Approximate values from a learned model for known or invented materials (not first-principles results)

Within ML-r2SCAN, Y8AgP2 [P4/m] is found to have an elastic modulus c$_{44}$ of 39.2 GPa.

Within ML-r2SCAN, CuRu$_{2}$Sc$_{3}$ [P4/mmm, no. 123] is found to have a reflectivity (650 nm) of 48.2 %.

Ba3C12O2 [P-3m1] was studied in ML-r2SCAN, where its longitudinal elastic wave velocity (v$_{l}$) equals 7.11 km/s.

Within ML-r2SCAN+rVV10, FrBr3 [Pnma] is found to have an effective hole mass along the crystallographic c axis of 4.3 m₀.